Machine-learning estimates, not calculations

[ML-estimated r²SCAN] wurtzite aluminum nitride in P63mc, No. 186, germanium interstitial migration, +2 charge state: migration barrier = 1.19 eV
[surrogate HSE06] beta-gallium oxide, gallium-molybdenum pair (Ga_i–Mo_Ga): binding energy of the complex for (Mo_Ga-Ga_i)^{2+} formed from Mo_Ga^{0} + Ga_i^{2+} (positive if bound) = 0.87 eV
[surrogate HSE06] Cu2O in Pn-3m, vacancy of Cu next to interstitial C: binding energy of the complex for (V_Cu-C_i)^{+} formed from V_Cu^{-} + C_i^{2+} (positive if bound) = 3.6 eV
[ML-HSE06] alpha-calcium fluoride, strontium-iodine pair (Sr_Ca–I_F) (remark: shallow levels aren't counted): ε(+/0) − Ev = 2.6 eV
[ML-predicted HSE06] zinc-blende GaAs in F-43m, Cd on Ga's site next to In on Ga's site: binding energy of the complex for neutral pair from neutral constituents (positive if bound) = -0.03 eV
[ML-predicted HSE06] 4H-silicon carbide, manganese-sulfur pair (Mn_i–S_C) (remark: shallow levels aren't counted): ε(3+/2+) − Ev = 1 eV
[estimated HSE06] monoclinic HfO2 in P21/c, Sr on Hf's site next to interstitial Na (remark: shallow levels aren't counted): ε(2+/+) − Ev = 0.33 eV
[ML-estimated HSE06] θ-Al2O3 in C2/m, Ag on Al's site next to Ga on Al's site: binding energy of the complex for neutral pair from neutral constituents (positive if bound) = 0.03 eV